Tl2Ge2Se5 (C2/c) | ML-r2SCAN+rVV10 | elastic stiffness constant C12: 13 GPa
Ca4GdO(GaO3)3 (Cm) | ML-r²SCAN | hydrostatic charge coefficient dh (absolute value): 2.03 pC/N